Surrogate-model predictions for materials that may not exist

When a β-AlIn0.5Ga0.5O3/β-(In0.125Ga0.875)2O3 heterostructure on β-Ga2O3(−201) is calculated with an ML model of a dielectric-dependent hybrid + SOC (remark: this method failed a lab check), the VBO (β-AlIn0.5Ga0.5O3 relative to β-In0.25Ga1.75O3) is 0.08 eV.
We ran ML-r²SCAN on a neutral missing nitrogen atom (v(N)) in La3CuN (Cmcm) (under nitrogen-rich conditions) and found that its defect formation enthalpy ΔHf is 3.28 eV.